Surrogate-model predictions

ML-estimated r²SCAN+rVV10 gives tetragonal Mo2N(100) grown on hexagonal ZrNi3(10-10) a separation work of 3.9 J m-2.